Formula & Space group & Method & Remark & Result \\
\hline
KVTeO$_6$ & Cc, no. 9 & ML-r²SCAN+U & - & heat of formation -1.9 eV/atom \\
R32 Ni3S2(10-11) on I4mm Pb2ZrTiO6(110) [perovskite (100)] & - & ML-r²SCAN+rVV10 with HSE06 band edges & this method failed a lab check & barrier height Φ$_{Bn}$ 1.5 eV \\
tetragonal Bi$_2$O$_2$Se (112) on cubic V$_3$Ge (111) & - & ML-r²SCAN+rVV10 & this method failed a lab check & work of separation 3.2 J/m² \\
Sc$_9$CrGe$_2$B & Cmmm, no. 65 & ML-DFT-r2SCAN & - & bulk resistivity at room temperature 159 micro-ohm cm \\